Estimates for ideal, clean interfaces

cubic CdSe(110)/orthorhombic RuSb2(110) junction by ML-estimated r²SCAN+rVV10 => W_sep 0.53 J m⁻²
rhombohedral KNdTe2(10-14)/tetragonal SrHBr(001) junction by ML-estimated r²SCAN+rVV10 => W_sep 0.28 J m⁻²
Pnnm NiSb2(110) on R3c BiFeO3(11-20) by ML-estimated r²SCAN+rVV10 (remark: this method failed a lab check: work of separation) => W_sep 1.03 J m⁻²
P63/mmc Be(0001) on Pm-3m BaSnO3(100) by ML-estimated r²SCAN+rVV10 (remark: this method failed a lab check: work of separation) => W_sep 1.95 J m⁻²
cubic YB12(111)/paraelectric BaAl2O4(10-10) junction by ML-estimated r²SCAN+rVV10 (remark: this method failed a lab check: work of separation) => W_sep 1.82 J m⁻²
hexagonal CaAgP(10-10)/cubic HfO2(111) junction by ML-estimated r²SCAN+rVV10 => W_sep 1.04 J m⁻²
Au(001) on NiSi2(111) by ML-estimated r²SCAN+rVV10 (remark: this method has passed no lab check, and failed one on pairs that react) => W_sep 2.51 J m⁻²
orthorhombic YGe(010)/cubic ScAl3(100) junction by ML-estimated r²SCAN+rVV10 => W_sep 2.98 J m⁻²
cubic MgAu(110)/trigonal MgI2(0001) junction by ML-estimated r²SCAN+rVV10 (remark: this method failed a lab check: work of separation) => W_sep 0.28 J m⁻²
Pm-3m HoTl(111) on Pnma BaSi2O5(100) by ML-estimated r²SCAN+rVV10 (remark: this method failed a lab check: work of separation) => W_sep 1.1 J m⁻²
rhombohedral NaYS2(0001)/cubic GaAs(110) junction by ML-estimated r²SCAN+rVV10 => W_sep 0.32 J m⁻²
TiAl(101) on SrSnO3(001) (orthorhombic perovskite structure) by ML-estimated r²SCAN+rVV10 (remark: this method failed a lab check: a work of adhesion's change between two substrates) => W_sep 3.38 J m⁻²